Approximate values from a learned model.

Calculations on SrLaPSe (space group P4/mmm) with ML-r2SCAN meta-GGA yield a hole mass of 0.5 m_e.